Estimates, from a fitted model

compound | ML-estimated hardness [GPa]
LaCRu3, 6.4
SmMnCrFePt, 5.2
CaFe2, 4.1
Pt8Pb, 1.8
Ti1.08Y0.27Nb0.63Cr4.02, 9
Hf2.87Ni2Sb0.13, 9
SiTe, 2.6
Re3Ge0.75Si0.25, 11
Cr2Ru2C3, 13
Sm5NiPb3, 2.6
DyNbY, 1.2
Bi3Ga5O12, 6.7
Ta0.94Ti0.06C, 25
YbSi6, 8
InS0.19Se0.81, 1.5
K5Al3F14, 1.2